Within ML-r2SCAN+rVV10 with HSE06 band edges, Pm$\bar{3}$m BaSnO$_{3}$(100) covered by P4$_{2}$/mnm SnO$_{2}$(101) is found to have a barrier height for holes going from SnO$_{2}$ to BaSnO$_{3}$ of -0.1 eV.
Amm2 BaTiO$_{3}$(010) covered by Cmcm La$_{3}$TaO$_{7}$(100) was studied in ML-r2SCAN+rVV10 with HSE06 band edges, where its barrier height for holes going from La$_{3}$TaO$_{7}$ to BaTiO$_{3}$ equals 1.1 eV.
P4$_{2}$/nmc ZrO$_{2}$(001) covered by R3c BiFeO$_{3}$(11$\bar{2}$0) was studied in ML-r2SCAN+rVV10 with HSE06 band edges, where its barrier height for holes going from BiFeO$_{3}$ to ZrO$_{2}$ equals 1.1 eV.
Within ML-r2SCAN+rVV10 with HSE06 band edges, I$\bar{4}$2d AgInS$_{2}$(110) covered by P6$_{3}$mc CdSe(10$\bar{1}$0) is found to have a barrier height for holes going from CdSe to AgInS$_{2}$ of 0.0 eV.